At the ML-r2SCAN+rVV10 with HSE06 band edges level, Pnma Sr2Si(001) on I41/amd TbAsO4(100) (remark: 4f levels left out) shows a valence offset (film less substrate) of 5.0 eV.

According to ML-r2SCAN+rVV10, a-Si₀.₅₃B₀.₃₄Al₀.₁₃O₁.₇₆₅ (remark: a learned potential made the glass) has a Young's modulus of 52 GPa.

According to ML-r2SCAN, the Sc–Mo exchange defect in rhombohedral Mo1 O12 Sc6 [#148] (charge: 0) has an energy to exchange two nearby atoms of 1.1 eV.

At the ML-r2SCAN+rVV10 with HSE06 band edges level, Fd-3m La2Zr2O7(110) on P6/mmm Li3N(10-10) shows a valence offset (film less substrate) of -2.9 eV.

According to ML-HSE06 with spin–orbit coupling, Zn0.6875Cd0.3125Se/In0.875Al0.125As0.3125P0.6875 on GaP(001) (remark: this method failed a lab check) has an electron barrier from the first layer into the second of -0.1 eV.

According to ML-r2SCAN on a learned potential's paths, Al vacancy diffusion in hexagonal Al1 C2 Nb2 Y1 [#194] (path: the easiest) has a migration barrier of 0.8 eV.

According to ML-HSE06 on a learned potential's paths, Y vacancy diffusion in tetragonal YPO₄ (yttrium phosphate) [#141] (ion charge: 3, path: the easiest) has a migration barrier of 2.9 eV.

At the ML-r2SCAN and r2SCAN+rVV10 level, triclinic Cr3 Ga5 S6 Se6 [#2] shows an electronic permittivity of 7.6.

According to ML-r2SCAN+rVV10, TiO₂(110) (P4₂/mnm) deposited on tetragonal ZnP₂(001) (remark: this method failed a lab check) has a work of separation of 0.6 J/m².

At the ML-r2SCAN+rVV10 on a learned potential's paths level, Sb vacancy diffusion in rhombohedral S1 Sb2 Te2 [#166] (ion charge: 3, path: the easiest) shows a migration barrier of 1.1 eV.

According to ML-HSE06 with spin–orbit coupling, the InGaSb (In fraction 0.125)/AlAsSb (Sb fraction 0.875) heterojunction (substrate: InP(001)) (remark: this method failed a lab check) has an electron barrier from the first layer into the second of 0.1 eV.

According to ML-r2SCAN, the (10-11) surface plane of hexagonal Sn1 Zr2 [#194] has a work function of 3.7 eV.